Crystal, Symmetry, Case, Theory, Remark, Result
tetragonal ErBi2O4Cl, P4/mmm, Mn substituting for Er, ML-r2SCAN with HSE06 band edges, further charges may be stable; 4f levels left out, (0/−) charge transition level above the VBM 1.7 eV
bcc In, -, dilute solid solution of zirconium, ML-DFT (r2SCAN), -, E_sol relative to the pure solute element -0.4 eV
V2WMo5, I4/mmm, -, ML-DFT (r2SCAN), -, elastic shear modulus 112 GPa
orthorhombic TlInI2, Amm2, 300 K, ML-r2SCAN+rVV10, -, phonon thermal conductivity of the isotopically pure crystal 0.5 W m-1 K-1
amorphous silicon boron aluminum oxide (Si0.56B0.36Al0.08O1.78), -, -, ML-r2SCAN with HSE06's shift, a learned potential made the glass; this method failed a lab check, predicted Tauc band gap 7.9 eV
monoclinic Y2NiO4, Pm, -, ML-r2SCAN+U, -, elastic shear modulus 64 GPa
monoclinic Lu2WO6, P2/c, H at an interstitial site, ML-hybrid DFT (HSE06), further charges may be stable, (0/−) charge transition level above the VBM 4.5 eV
Ta(110)/ZnAl2O4(001), -, -, ML-r2SCAN+rVV10 with HSE06 band edges, -, electron Schottky barrier 1.9 eV
trigonal LiMnTe2(01-11) surface, P-3m1, -, ML-DFT (r2SCAN), -, surface energy per unit area 0.3 J/m^2
LiNbO2(0001)/ZrGeTe4(010) interface, -, -, ML-r2SCAN+rVV10, this method failed a lab check, W_sep 0.7 J/m^2
two-layer ZrBr2 slab, -, -, ML-r2SCAN+rVV10, this method failed a lab check, work of separation W_sep 0.25 J/m^2
triclinic NaNd2GdCr6Ag2O24, P-1, 300 K, ML-DFT (r2SCAN), -, phonon thermal conductivity of the isotopically pure crystal 1.0 W m-1 K-1
Sr0.5Pb0.5ZrO3–PbSnO3 heterointerface on a (001) PbSn0.75Ti0.25O3 substrate, -, -, an ML model of a dielectric-dependent hybrid + spin-orbit coupling, this method failed a lab check, conduction band lineup (PbSnO3 measured from Sr0.5Pb0.5ZrO3) -1.5 eV
1L-GaTe in contact with Ti(0001), -, -, ML-r2SCAN+rVV10 with HSE06 band edges, this method failed a lab check, electron Schottky barrier 0.7 eV
trigonal NaAlPH(10-10) surface, P3m1, -, ML-DFT (r2SCAN), -, E_vac − E_VBM 4.5 eV
a-Si22.7Ta9.8Al2.4O48.2N16.9, -, -, ML-hybrid DFT (HSE06), a learned potential made the glass, predicted electronic gap counting tail states 3.5 eV
triclinic Ho3AsRh3S2, P1, -, ML-DFT (r2SCAN), -, formation energy from the elements -1.5 eV per atom
monoclinic Mg3HgS4(10-1) surface, Cm, from the bulk band edges, ML-hybrid DFT (HSE06), -, E_vac − E_VBM 6.8 eV
AlSb(110)/RuSe2(100) interface, -, -, ML-r2SCAN+rVV10, this method failed a lab check, W_sep 1.2 J/m^2
In0.75Al0.25As/Al0.375Ga0.625Sb on GaAs0.25Sb0.75(001), -, -, ML-HSE06 + spin-orbit coupling, this method failed a lab check, valence band lineup (In0.75Al0.25As measured from Al0.375Ga0.625Sb) -0.7 eV
tetragonal Na3PdNb4O12(001) surface, P-4m2, -, ML-DFT (r2SCAN), -, surface energy per unit area 1.0 J/m^2
Dy3ZrN4, Pm-3m, -, ML-DFT-PBEsol, -, bulk resistivity at room temperature 15 μΩ cm
tetragonal BeMnAl2Te6, I4_1/amd, -, ML-hybrid DFT (HSE06), -, formation energy from the elements -0.4 eV per atom
tetragonal Cs2K5O2Br3, I4/mmm, -, ML-r2SCAN+rVV10, -, hole effective mass mh* 1.9 m_e